Estimates for ideal, clean interfaces

We ran estimated r²SCAN+rVV10 on Ag(111) on GeO2(100) (rutile structure) (remark: this method failed a lab check: a work of adhesion's change between two substrates) and found that its work of separation is 0.6 J m⁻².
We ran estimated r²SCAN+rVV10 on the W2B(101) [I4/mcm]/Cr3C2(001) [Pnma] interface and found that its work of separation is 5.3 J m⁻².
We ran estimated r²SCAN+rVV10 on the Co2MnSn(110) [Fm-3m]/ZrAl3(101) [I4/mmm] interface and found that its work of separation is 3.1 J m⁻².
We ran estimated r²SCAN+rVV10 on R32 Ni3Se2(10-11) on Fm-3m Ir(100) and found that its work of separation is 3 J m⁻².
We ran estimated r²SCAN+rVV10 on the WTe2(001) [Pmn21]/Ca3GeO(121) [Imma] interface (remark: this method failed a lab check: work of separation) and found that its work of separation is 0.8 J m⁻².
When C2/m TaTe2(20-1) on P21/m Ir4Si5(10-1) is calculated with estimated r²SCAN+rVV10, the work of separation is 1.2 J m⁻².
When the AlInAs2(100) [P-4m2] [zincblende (110)]/InN(11-20) [P63mc] interface is calculated with estimated r²SCAN+rVV10, the work of separation is 1.6 J m⁻².
When Fm-3m Pd(100) on F-43m AlAs(110) is calculated with estimated r²SCAN+rVV10 (remark: this method failed a lab check: work of separation), the work of separation is 3 J m⁻².